Rough figures, taken from calculations and perturbed at random

Task: estimate the approximate DFT-HSE06 result for a native C interstitial (C_i) in C (Fd-3m, No. 227).
Answer: (1+/0) defect level above the top of the valence band 1.21 eV

Q: What does approximate DFT-HSE06 give for the H-Au pair (H_i–Au_Si) in diamond cubic Si (Fd-3m, No. 227)?
A: The (1+/0) defect level above the top of the valence band is 0.18 eV.

Task: estimate the approximate DFT-HSE06 result for the Si-C pair (Si_B–C_B) in BN (F-43m, No. 216).
Answer: (2+/0) defect level above the top of the valence band 4.04 eV

Q: What does approximate DFT-HSE06 give for C on O's site next to Ti on Hf's site in HfO2 (Pca21)?
A: The (2+/2-) defect level above the top of the valence band is 3.81 eV.

Task: estimate the approximate DFT-HSE06 result for the Cl-Ca pair (Cl_O–Ca_Al) in α-Al2O3.
Answer: (1+/0) defect level above the top of the valence band 0.84 eV

Task: estimate the approximate DFT-HSE06 result for the vacancy-C pair (V_Al–C_As) in zincblende AlAs (remark: C_As–v_Al can rearrange into a lower defect).
Answer: (1-/2-) defect level above the top of the valence band 0.47 eV

Task: estimate the approximate DFT-HSE06 result for Cu on Zn's site next to In on Zn's site in wurtzite ZnO (P63mc).
Answer: (1+/0) defect level above the top of the valence band 2.31 eV

Task: estimate the approximate DFT-HSE06 result for the Ti-Mg pair (Ti_Zr–Mg_Zr) in monoclinic ZrO2.
Answer: (2-/3-) defect level above the top of the valence band 4.37 eV

Q: What does approximate DFT-HSE06 give for the F-Be pair (F_N–Be_Ga) in wurtzite GaN?
A: The (1+/1-) defect level above the top of the valence band is 3.17 eV.

Task: estimate the approximate DFT-HSE06 result for the H-vacancy pair (H_i–V_O) in HfZrO4 (Pc, No. 7) (alloy with ordered site occupancy).
Answer: (1-/2-) defect level above the top of the valence band 5.28 eV

Q: What does approximate DFT-HSE06 give for the O-F pair (O_S–F_S) in molybdenite (MoS2) (P6_3/mmc, No. 194)?
A: The (0/1-) defect level above the top of the valence band is 0.98 eV.

Q: What does approximate DFT-HSE06 give for the H-H pair (H_i–H_i) in zircon-type HfSiO4?
A: The (0/2-) defect level above the top of the valence band is 5.08 eV.

Q: What does approximate DFT-HSE06 give for the C-Sc pair (C_i–Sc_Si) in 4H-SiC (remark: Sc_Si–C_i(+3) can rearrange into a lower defect; Sc_Si–C_i(+3) may not be converged)?
A: The (3+/1+) defect level above the top of the valence band is -0.22 eV.

Q: What does approximate DFT-HSE06 give for the vacancy-N pair (V_O–N_O) in InGaZnO4 (P2/m, No. 10) (alloy with ordered site occupancy) (remark: the host may rearrange around N_O–v_O(+7); N_O–v_O(+7) may not be converged; N_O–v_O(+6) may not be converged)?
A: The (7+/6+) defect level above the top of the valence band is 0.2 eV.

Task: estimate the approximate DFT-HSE06 result for C on Si's site next to Ge on Si's site in β-Si3N4 (P63/m).
Answer: (1+/0) defect level above the top of the valence band 1.02 eV

Q: What does approximate DFT-HSE06 give for the Ga-As pair (Ga_As–As_Ga) in ZB GaAs?
A: The (0/2-) defect level above the top of the valence band is 1.1 eV.

Task: estimate the approximate DFT-HSE06 result for the vacancy-vacancy pair (V_F–V_F) in CaF2 (Fm-3m, No. 225).
Answer: (0/1-) defect level above the top of the valence band 8.55 eV

Q: What does approximate DFT-HSE06 give for the Sn-N pair (Sn_Ga–N_O) in monoclinic Ga2O3?
A: The (2+/1+) defect level above the top of the valence band is 0.93 eV.

Task: estimate the approximate DFT-HSE06 result for interstitial H in cubic Y2O3 (Ia-3).
Answer: (1+/1-) defect level above the top of the valence band 3.81 eV

Q: What does approximate DFT-HSE06 give for the H-P pair (H_i–P_Ge) in diamond-cubic Ge (remark: at or just beyond a band edge in HSE06)?
A: The (2+/0) defect level above the top of the valence band is 0.07 eV.

Q: What does approximate DFT-HSE06 give for B on Al's site next to a vacancy of Al in wurtzite AlN (P63mc) (remark: B_Al–v_Al(+3) can rearrange into a lower defect; the host may rearrange around B_Al–v_Al(+3); B_Al–v_Al can rearrange into a lower defect)?
A: The (3+/1+) defect level above the top of the valence band is 0.21 eV.

Q: What does approximate DFT-HSE06 give for the N-La pair (N_O–La_Zr) in zircon-type ZrSiO4?
A: The (1+/0) defect level above the top of the valence band is 1.38 eV.

Task: estimate the approximate DFT-HSE06 result for Mg on In's site next to a vacancy of In in zinc-blende InP (F-43m) (remark: Mg_In–v_In(0) can rearrange into a lower defect; the host may rearrange around Mg_In–v_In(0); Mg_In–v_In can rearrange into a lower defect).
Answer: (0/3-) defect level above the top of the valence band 1.43 eV

Task: estimate the approximate DFT-HSE06 result for the F-vacancy pair (F_i–V_Si) in zincblende SiGe (F-43m, No. 216) (alloy with ordered site occupancy) (remark: v_Si–F_i(0) can rearrange into a lower defect; v_Si–F_i(-1) can rearrange into a lower defect).
Answer: (0/1-) defect level above the top of the valence band 0.42 eV

Task: estimate the approximate DFT-HSE06 result for S on O's site next to a vacancy of O in alpha-quartz SiO2 (P3221).
Answer: (0/1-) defect level above the top of the valence band 7.12 eV